A fitted model's guesses for possibly hypothetical materials (not simulated directly):

Formula & Symmetry & Case & Functional & Migration energy barrier [eV] \\
\hline
SrS & Fm-3m & S migration by the interstitial mechanism, path: the easiest & ML-r²SCAN+rVV10 on a learned potential's paths & 0.36 \\
CaZnSe2 & P-4m2, No. 115 & Ca_i diffusion, ion charge: 2, path: the easiest & ML-HSE06 on a learned potential's paths & 0.45 \\
Zn2Al2O5 & Ima2, No. 46 & migration of the zinc vacancy, ion charge: 2, path: the easiest & ML-HSE06 on a learned potential's paths & 0.64 \\
Ti2ZnN MAX phase & - & migration of the nitrogen vacancy, path: the easiest & ML-r²SCAN on a learned potential's paths & 3.10 \\